According to ML-r²SCAN, HfTiMn8NbV [Pm-3] has a modulus of rigidity (G) of 86 GPa.